A fitted model's guesses for materials that may not exist (not simulated directly).

compound & symmetry & case & theory & remark & result \\
\hline
InAlSb (In content 18.75%)–ZnSTe (Te content 68.75%) heterointerface, pseudomorphic on AlSb(110) & - & - & ML-HSE06 + SOC & this method failed a lab check & valence-band offset (first layer minus the second layer) 0.54 eV \\
Tm$_{2}$Ti$_{4}$Cu$_{2}$AgGe$_{12}$ & Cmcm, #63 & (041) slab & ML-DFT (LDA) & - & WF 4.57 eV \\
Ba$_{3}$Sn$_{13}$ & Amm2, #38 & - & ML-DFT-r2SCAN & - & plasma frequency 3.72 eV \\
Ga2 Li9 P6 Tm1 & P3̄m1 & - & ML-DFT-r2SCAN & - & clamped-ion permittivity ε$_{∞}$ computed with the r2SCAN functional 8.3 \\
Pd$_{2}$MnGa & Fm-3m, #225 & - & ML-DFT-PBEsol & - & ρ(300 K) 12.6 uOhm cm \\
hexagonal zinc oxide (10-10)/cubic beryllium telluride (100) junction, coincidence cell 2 & - & - & ML-r2SCAN+rVV10 with HSE06 band edges & - & valence-band offset (film minus the substrate) -2.31 eV \\
UTiN & Cmcm, #63 & - & ML-DFT-r2SCAN & - & bulk modulus B$_{0}$ 150 GPa \\
Ho$_{2}$SnSe & I4$_{1}$/amd, #141 & - & ML-DFT-HSE06 & 4f levels left out & estimated band-gap energy 0.00 eV \\